Estimates, from a fitted model

# ML-estimated electronic permittivity; ML-estimated hardness [GPa]; ML-estimated Youngs modulus [GPa]
Mg0.5Co0.5F2: 1.99, 4.05, 114
MnBi0.1Sb1.9Te4: 30.2, 0.83, 42.5
Ag₄Zn₂P₆S₁₅: 6.2, 1.71, 35.6
AuI₃: 10.7, 0.69, 18.5
LiAlN₄H₈: 2.53, 2.67, 44.8
As₂FeS₄: 8.6, 1.49, 45.9
Be₀.₉₆Cd₀.₀₄Se: 5.6, 4.27, 119
Pb₁.₈₃Mg₀.₂Nb₁.₈O₆.₃₉: 5.7, 4.23, 101